Within ML-r²SCANh, K2CsLaTc2O10 in P-4m2 is found to have a predicted band gap in the presence of spin-orbit coupling of 3.28 eV.
ZrLu3Sb4 in Pnna was studied in ML-DFT (r2SCAN), where its 550 nm reflectance equals 41.9 %.
FNiP in Pnma, orthorhombic was studied in ML-DFT (r2SCAN), where its cV(298 K) equals 0.583 J/g·K.
C14H13BrN2O2Fe in P-1 was studied in ML-DFT (r2SCAN), where its r²SCAN bandgap excluding SOC equals 2.55 eV.